Properties predicted by machine learning for real and hypothetical materials (not first-principles results)

We ran ML-r2SCAN+rVV10 with HSE06 band edges on F-43m GaAs (111)B with a Cm InGa₃N₄ (010) [wurtzite (11-20)] overlayer, lattice match 2 and found that its valence-band edge of InGa₃N₄ above that of GaAs is -0.87 eV.

We ran ML-r2SCAN meta-GGA on cubic SnDy₃C (Pm-3m) and found that its shear elastic modulus is 71 GPa.